Output of a DFT surrogate for known or invented materials (not simulated directly):

ML-r2SCAN+U predicts that BaRaCo2F10 (space group P3m1) has a splitting between the top valence band and the next same-spin band of 0.004 eV.
ML-r2SCAN+rVV10 gives Cu4LuO5 (space group I4/m) a V/N of 11.1 A^3/atom.
ML-r2SCAN + SOC predicts that Se2HgSbP (space group P21/m) has a magnitude of the conduction-band spin splitting of 0.0 meV.
ML-r2SCAN predicts that Na4Mg5Si4Sb3As7 (space group P63/mmc) has an effective mass of holes in the a–b plane of 0.57 m_e.
ML-r2SCAN+rVV10 gives Ba3AlAs3 (space group Cmce) a rate of change of the band gap with pressure of -30 meV/GPa.
ML-r2SCAN+rVV10 predicts that a hafnium disilicide (010) (Cmcm)/magnesium telluride (10-10) (P63mc) stack has a smallest cross-interface atomic separation of 2.73 Å.
ML-r2SCAN+rVV10 with HSE06 band edges predicts that YNiSb (110) (F-43m) covered by ScNiBi (110) (F-43m) has a conduction band discontinuity ΔE_c (positive if higher in the film) of 0.07 eV.
ML-r2SCAN predicts that Dy2O2Se (space group R3) (T/K = 300) has a volumetric heat capacity at constant volume of 2.03 MJ/(m³ K).
ML-r2SCAN+U shifted to the HSE06 gap predicts that YWO5 (space group C2/c) has an α_direct at λ = 589 nm of 0.0 per μm.
ML-r2SCAN+U predicts that Y4FeCr3O12 (space group P-1) has an elastic constant C44 of 107.9 GPa.
ML-r2SCAN predicts that BaPd2Zn3 (space group Cmcm) has an absorptive part ε_2 of the interband dielectric function averaged from 800 to 2500 nm of 43.9.
ML-r2SCAN+rVV10 predicts that a magnesium sulfide (100) (Fm-3m)/Cu2SiS3 (010) (Cc) stack has a smallest cross-interface atomic separation of 2.28 Å.
ML-r2SCAN predicts that Mg2Hf5N8 (space group Cc) has a r2SCAN band gap without spin-orbit coupling of 1.45 eV.
ML-HSE06 gives ScIBr2 (space group C2/m) a predicted direct gap E_g,dir with spin-orbit coupling included of 3.35 eV.
ML-r2SCAN gives Sc6Ge2AsSe3 (space group C2/m) a R at λ = 550 nm of 39.0 %.
ML-r2SCAN predicts that Y2Pt3Ge (space group R-3m) has an Im ε_inter at ħω = 1.5 eV of 21.7.